Neural-network predictions for possibly hypothetical materials (not simulated directly).

Crystal	Symmetry	Case	Functional	Remark	Result
In2Se3	#9	selenium-site nitrogen	ML-r2SCAN+rVV10 with HSE06 band edges	further charges may be stable	transition level above valence band (0/-1) 0.38 eV
ZrO2–crystalline V3AlN4 interface	-	-	ML-r²SCAN	a learned potential made the glass; this method failed a lab check	effective work function 3.71 eV
Cu2SrGeSe4	#40	-	ML-r²SCAN	-	mean lattice thermal conductivity with one isotope of each element at 300 K by the Boltzmann equation in r2SCAN 1.20 W/(m K)
CrV3MoO12	C2	-	ML-r²SCAN	-	bulk modulus 63 GPa